compound, functional, shortest distance across [Å]
MoP2(010) with a Ti2AlC(0001) overlayer, ML-r²SCAN+rVV10, 2.36
Mg3NF3(100) with a Nd(0001) overlayer, ML-r²SCAN+rVV10, 2.54
I-42d CuAlTe2(001) on I4/mmm Ba2SnO4(001), ML-r²SCAN+rVV10, 2.84
SrMg2Sb2(10-11) with a BaS(100) overlayer, ML-r²SCAN+rVV10, 2.50
VB2(10-11) with a CoSi2(111) overlayer, ML-r²SCAN+rVV10, 1.97
Fd-3m YPt2(100) on Pnma SrZnO2(001), ML-r²SCAN+rVV10, 2.13
HfSi(110) with a CaSe(100) overlayer, ML-r²SCAN+rVV10, 2.72
ScPd3(100) with an Au(111) overlayer, ML-r²SCAN+rVV10, 2.70
SrO(100) with a Na2PtO2(001) overlayer, ML-r²SCAN+rVV10, 2.29
GeSe(100) with a PtSb(10-10) overlayer, ML-r²SCAN+rVV10, 2.95
P3121 B2O3(01-11) on I-42d AgInTe2(110), ML-r²SCAN+rVV10, 2.36
I41/amd ScPO4(100) on P63mc GaN(11-20), ML-r²SCAN+rVV10, 1.97
GdAlO3(110) with a SrS2(112) overlayer, ML-r²SCAN+rVV10, 2.39
BaZnF4(010) with a TaB2(10-11) overlayer, ML-r²SCAN+rVV10, 2.26
As2Te3(001) with a Hf3AlN(001) overlayer, ML-r²SCAN+rVV10, 2.52
hexagonal La(0001) with a BaTi2O5(001) overlayer, ML-r²SCAN+rVV10, 2.45